Estimates for ideal, clean interfaces

{"formula": "P2_1/m TaSe3(10-2) on P4_132 Ta3Al2C(110)", "xc": "surrogate r2SCAN+rVV10", "work per unit area to separate the interface into two free surfaces [J m⁻²]": 1.87}
{"formula": "Cu3Au(111)/SiC(10−10) (4H structure) stack", "xc": "surrogate r2SCAN+rVV10", "remark": "this method failed its lab check", "reversible work per unit area to separate the interface into two free surfaces [J m⁻²]": 2.63}
{"formula": "Pbcn FeAl3Si2(001) on P63/mmc Be(10-10)", "xc": "surrogate r2SCAN+rVV10", "work per unit area to separate the interface into two free surfaces [J m⁻²]": 2.47}
{"formula": "Cmmm Ta5B6(111) on Pm-3m Ti3InN(100)", "xc": "surrogate r2SCAN+rVV10", "work per unit area to separate the interface into two free surfaces [J m⁻²]": 3.74}
{"formula": "Fm-3m Pd(111) on P4/mcc NbTe4(111)", "xc": "surrogate r2SCAN+rVV10", "work per unit area to separate the interface into two free surfaces [J m⁻²]": 2.14}
{"formula": "Fm-3m Au(111) on Cmcm SrSn(001)", "xc": "surrogate r2SCAN+rVV10", "work per unit area to separate the interface into two free surfaces [J m⁻²]": 1.81}
{"formula": "Pbcm CaNb2O4(100) on P-4m2 AlGaAs2(100) [zincblende (110)]", "xc": "surrogate r2SCAN+rVV10", "work per unit area to separate the interface into two free surfaces [J m⁻²]": 0.97}
{"formula": "P4/nmm SrHBr(001) on Pnnm OsP2(101)", "xc": "surrogate r2SCAN+rVV10", "work per unit area to separate the interface into two free surfaces [J m⁻²]": 0.45}
{"formula": "C2/m NbAs2(10-1) on P6_3/mmc Ti2GaN(0001)", "xc": "surrogate r2SCAN+rVV10", "work per unit area to separate the interface into two free surfaces [J m⁻²]": 3.4}
{"formula": "Pnma Ni2Si(001) on C2/m TaSb2(20-1)", "xc": "surrogate r2SCAN+rVV10", "work per unit area to separate the interface into two free surfaces [J m⁻²]": 2.24}
{"formula": "P2_13 RhSi(100) on Cmce Ga(100)", "xc": "surrogate r2SCAN+rVV10", "work per unit area to separate the interface into two free surfaces [J m⁻²]": 1.91}
{"formula": "R3m BaTiO3(11-20) on Pnma K2SO4(100)", "xc": "surrogate r2SCAN+rVV10", "work per unit area to separate the interface into two free surfaces [J m⁻²]": 0.51}
{"formula": "P4/mmm Sr2Nb5O9(001) on Fm-3m PbSe(110)", "xc": "surrogate r2SCAN+rVV10", "remark": "this method failed a lab check: work of separation", "work per unit area to separate the interface into two free surfaces [J m⁻²]": 0.88}
{"formula": "P4_2/nmc HfO2(100) on F-43m ScNiSb(110)", "xc": "surrogate r2SCAN+rVV10", "work per unit area to separate the interface into two free surfaces [J m⁻²]": 1.56}
{"formula": "P2_1/m Nb2Se3(10-1) on Pm-3m PrMg(100)", "xc": "surrogate r2SCAN+rVV10", "work per unit area to separate the interface into two free surfaces [J m⁻²]": 1.79}
{"formula": "Fm-3m ThN(100) on I4_1/amd YSi2(001)", "xc": "surrogate r2SCAN+rVV10", "work per unit area to separate the interface into two free surfaces [J m⁻²]": 2.1}
{"formula": "P4/nmm ZrS(001) on R-3 CrGeTe3(0001)", "xc": "surrogate r2SCAN+rVV10", "remark": "this method failed a lab check: work of separation", "work per unit area to separate the interface into two free surfaces [J m⁻²]": 0.43}
{"formula": "F-43m ZnSe(100) on I4mm Pb2ZrTiO6(110) [perovskite (100)]", "xc": "surrogate r2SCAN+rVV10", "work per unit area to separate the interface into two free surfaces [J m⁻²]": 1.09}
{"formula": "P63/mmc Pt2Si3(10-10) on P-4m2 InGaP2(100) [zincblende (110)]", "xc": "surrogate r2SCAN+rVV10", "remark": "this method failed a lab check: work of separation", "work per unit area to separate the interface into two free surfaces [J m⁻²]": 1.37}
{"formula": "C2/m In2Ge2O7(110) on R-3m Ba2NF(01-12)", "xc": "surrogate r2SCAN+rVV10", "work per unit area to separate the interface into two free surfaces [J m⁻²]": 1.04}
{"formula": "P6_3/mmc Os(0001) on Pm-3m Sc3InN(111)", "xc": "surrogate r2SCAN+rVV10", "work per unit area to separate the interface into two free surfaces [J m⁻²]": 4.4}
{"formula": "Fm-3m ThGe(100) on Pm-3m SrMg(100)", "xc": "surrogate r2SCAN+rVV10", "work per unit area to separate the interface into two free surfaces [J m⁻²]": 1.56}
{"formula": "P4_2/mnm RuO2(101) on P6_3/mmc Co(0001)", "xc": "surrogate r2SCAN+rVV10", "work per unit area to separate the interface into two free surfaces [J m⁻²]": 3.01}
{"formula": "Pmmn Cu3Sn(001) on I4_1md TaP(001)", "xc": "surrogate r2SCAN+rVV10", "work per unit area to separate the interface into two free surfaces [J m⁻²]": 3.4}
{"formula": "Cd(0001)/Ni2B(101) (CuAl2 structure) stack", "xc": "surrogate r2SCAN+rVV10", "remark": "this method has passed no lab check, and failed one on pairs that react", "reversible work per unit area to separate the interface into two free surfaces [J m⁻²]": 2.48}
{"formula": "Pnma Cr3C2(001) on Pnma PtSi(101)", "xc": "surrogate r2SCAN+rVV10", "work per unit area to separate the interface into two free surfaces [J m⁻²]": 3.62}
{"formula": "R-3m Sb2Te2Se(0001) on Fm-3m SrCl2(111)", "xc": "surrogate r2SCAN+rVV10", "work per unit area to separate the interface into two free surfaces [J m⁻²]": 0.18}
{"formula": "P6/mmm ZrB2(10-11) on Pm-3n V3Sn(100)", "xc": "surrogate r2SCAN+rVV10", "work per unit area to separate the interface into two free surfaces [J m⁻²]": 3.88}
{"formula": "Pnma TiSi(001) on I-4 Ti3Ge(101)", "xc": "surrogate r2SCAN+rVV10", "work per unit area to separate the interface into two free surfaces [J m⁻²]": 3.18}
{"formula": "I4/mcm Ta5Si3(110) on P4/mmm NbIr(101)", "xc": "surrogate r2SCAN+rVV10", "work per unit area to separate the interface into two free surfaces [J m⁻²]": 4.62}
{"formula": "I4_1md NbAs(103) on Pnma PtSi(101)", "xc": "surrogate r2SCAN+rVV10", "work per unit area to separate the interface into two free surfaces [J m⁻²]": 2.26}
{"formula": "Fd-3m ScNi2(110) on C2/m MgV2O6(001)", "xc": "surrogate r2SCAN+rVV10", "remark": "this method failed a lab check: work of separation", "work per unit area to separate the interface into two free surfaces [J m⁻²]": 2.42}